Values estimated by a neural network for known or invented materials (not calculations)

ML-r2SCAN with HSE06 band edges predicts that a Mn-on-Cu antisite defect (Mn(Cu)) in Cu3MnO2 in R-3m (at the chemical potential limit most favorable to the defect) (remark: further charges may be stable) has a formation energy with Fermi level in mid gap of 1.79 eV.
ML-r2SCAN+U predicts that AsCuFO4Ra in P2_12_12_1 has a hole mass of 9.5 m_e.
ML-r²SCAN predicts that VIr3 on Si(001), with segregated Sc has an interface energy of -0.44 J/m².
ML-HSE06 predicts that interstitial Se in Cs2Ni3Se4 in P63/mmc (remark: further charges may be stable) has a transition level above valence band (0/-1) of 1.60 eV.
ML-r2SCAN and HSE06 gives MnO12SnTi4 in Cmmm a static dielectric constant of 71.
ML-r2SCAN+rVV10 gives the (110) surface of Ga8O8Pt in Fm-3m an ionization potential of 5.44 eV.
ML-r2SCAN with hybrid band edges predicts that amorphous Y0.6Be0.4O1.5 on GaN (remark: a learned potential made the glass; this method failed a lab check) has an electron barrier of 1.91 eV.
ML-HSE06 predicts that CuIn2PS2 in C2 has a predicted band gap of 1.07 eV.
ML-r²SCAN gives CuF10MgRa2V in P-1 a predicted band gap of 0.52 eV.
ML-r²SCAN gives tetragonal F6KRb2Sc an electronic permittivity of 2.04.
ML-r²SCAN predicts that AuCa4Pr4Si6Zn in Pmm2 has a plasma frequency of 1.93 eV.
ML-r2SCAN+rVV10 predicts that Fe2O3(01-12) (R-3c) with a La2BiO2(101) (I4/mmm) overlayer (remark: this method failed a lab check) has a work of separation of 1.55 J/m².